## AuSnF7 [C2221]
ML-DFT-HSE06 results
predicted band gap: 3.71 eV

## MgBe7S8 [C2]
ML-DFT-HSE06 results
predicted band gap: 4.17 eV